- amorphous Ge25Sb13Se62: ML-r2SCAN+rVV10 (remark: a learned potential made the glass) density 4.56 g/cm³
- a-Al0.64Y0.24Ca0.12O0.676N0.51: ML-r2SCAN+rVV10 (remark: a learned potential made the glass) density 3.63 g/cm³
- amorphous Sn54Al27Se11Ga8 oxide: ML-r2SCAN+rVV10 (remark: a learned potential made the glass) density 5.58 g/cm³
- a-Sb6Se89Te5: ML-r2SCAN+rVV10 (remark: a learned potential made the glass) density 4.45 g/cm³
- amorphous 28.5Al2O3–25.4La2O3–46.2TiO2 (mol%): ML-r2SCAN+rVV10 (remark: a learned potential made the glass) density 4.63 g/cm³
- amorphous 34.2Ta2O5–28.2ZrO2–28.2HfO2–9.4GeO2 (mol%): ML-r2SCAN+rVV10 (remark: a learned potential made the glass) density 7.37 g/cm³
- a-Ni17Ge6Te77: ML-r2SCAN+rVV10 (remark: a learned potential made the glass) density 5.71 g/cm³
- amorphous Nb53Si47 oxide: ML-r2SCAN+rVV10 (remark: a learned potential made the glass) density 3.23 g/cm³
- amorphous B49Ca28Al23 oxide: ML-r2SCAN+rVV10 (remark: a learned potential made the glass) density 2.59 g/cm³
- amorphous Fe73P10C17 alloy: ML-DFT (r2SCAN) (remark: a learned potential made the glass) density 7.11 g/cm³
- amorphous Hf50Sc19Cu16Si15 oxide: ML-r2SCAN+rVV10 (remark: a learned potential made the glass) density 7.00 g/cm³
- a-Zn0.88Ti0.12O0.56N0.373: ML-r2SCAN+rVV10 (remark: a learned potential made the glass) density 5.24 g/cm³
- amorphous Al11P89: ML-r2SCAN+rVV10 (remark: a learned potential made the glass) density 2.85 g/cm³
- a-Si0.74B0.26O1.055N0.543: ML-r2SCAN+rVV10 (remark: a learned potential made the glass) density 2.37 g/cm³
- amorphous Ga42Sn34In18Zn6 oxide: ML-r2SCAN+rVV10 (remark: a learned potential made the glass) density 6.14 g/cm³
- a-Si35Te43S22: ML-r2SCAN+rVV10 (remark: a learned potential made the glass) density 3.57 g/cm³